CrP2 on 4H-SiC(000-1) was studied in ML-r²SCAN, where its areal energy density of the interface equals 1.76 J/m2.